Learned estimates of DFT results (not simulated directly):

ML-r²SCAN run on Cd₃BeS₄ (I4̄2m, No. 121) finished: ε_inf = 5.44
ML-r2SCAN+rVV10 with HSE06 band edges run on film of Os(0001) on KTaO₃(110) finished: n-type Schottky barrier = 0.00 eV
ML-r2SCAN and HSE06 run on Ge2NbO6 (C2/c) finished: εs = 13.3
ML-GGA-PBEsol run on Ni₈Ge₂B₃ (Pmmn, No. 59) finished: intrinsic resistivity at 300 K = 26.0 micro-ohm cm
ML-r²SCAN run on Pt₂CoGa (I4/mmm, No. 139) finished: orientation-averaged linear expansion coefficient α(300 K) = 11.1 ppm/°C
ML-r2SCAN+rVV10 run on C₁₅H₁₄O₇ (P2₁, No. 4) finished: electron effective mass = 9.4 m_0
ML-r²SCAN run on (112̄0)-oriented ZrPd₃In₂ surface (P3̄m1, No. 164) finished: surface energy σ = 1.20 J/m^2
ML-r²SCAN run on (101̄2)-oriented GaBO₃ surface (P6₃/m, No. 176) finished: E_vac − E_VBM = 7.49 eV
ML-r²SCAN run on amorphous Ta59Ca41 oxide (remark: a learned potential made the glass) finished: static dielectric constant = 15.8
ML-r²SCAN run on Ho₂HgPbS₂ (Fm3̄m, No. 225) (remark: without LO-TO splitting) finished: ω_max(Γ) = 269 cm⁻¹
ML-r2SCAN+rVV10 with HSE06 band edges run on film of Fe(110) on LaInO₃(010) finished: n-type Schottky barrier = 1.44 eV
ML-r2SCAN+rVV10 run on 1L-BiOI in contact with Sb(011̄2) finished: work of adhesion W_adh for rigid separation = 0.27 J/m^2